Within ML-r2SCAN+rVV10, ordered Er$_2$SbTe$_{0.5}$Se$_{0.5}$ in Fmm2, orthorhombic is found to have an interband ε2 (2 eV) of 4.71.
Within ML-r²SCAN, SrPd$_3$Ta$_2$ in Imma, orthorhombic is found to have an interband ε2 (2 eV) of 17.2.
Within ML-r²SCAN, Sc$_4$AuGaC$_2$ in P-6m2, hexagonal is found to have an interband ε2 (2 eV) of 19.2.
GeTaTe$_6$ in C2/m, monoclinic was studied in ML-r2SCAN+rVV10, where its interband ε2 (2 eV) equals 14.2.
Within ML-r²SCAN, Sr$_4$LaMoN$_4$ in C2/c, monoclinic is found to have an interband ε2 (2 eV) of 3.56.
Hf4GaAl in P4/mcc was studied in ML-r²SCAN, where its interband ε2 (2 eV) equals 13.7.
Within ML-r²SCAN, Ba$_2$Co$_2$Ge$_3$Pd$_2$Rh in Fmmm, orthorhombic is found to have an interband ε2 (2 eV) of 14.9.
Mo$_3$NiZrN in P2$_1$3, cubic was studied in ML-r²SCAN, where its interband ε2 (2 eV) equals 32.0.
Within ML-r²SCAN, Ba4GaRu3 in Pm-3m is found to have an interband ε2 (2 eV) of 15.3.
Within ML-r²SCAN, ThCo2Sb in P4/mmm is found to have an interband ε2 (2 eV) of 19.9.
La$_6$Cd$_5$Au in C2/m, monoclinic was studied in ML-r²SCAN, where its interband ε2 (2 eV) equals 18.3.
RuGe3 in Cmcm was studied in ML-r²SCAN, where its interband ε2 (2 eV) equals 21.3.
Ti$_3$Cu$_{12}$B in P4/mmm, tetragonal was studied in ML-r²SCAN, where its interband ε2 (2 eV) equals 20.0.
Ca$_2$HgGa in Pmc2$_1$, orthorhombic was studied in ML-r²SCAN, where its interband ε2 (2 eV) equals 13.6.
Within ML-r²SCAN, LuRuC$_4$ in Pbam, orthorhombic is found to have an interband ε2 (2 eV) of 13.0.
Ga3Nb4W in P4/mmm was studied in ML-r²SCAN, where its interband ε2 (2 eV) equals 26.6.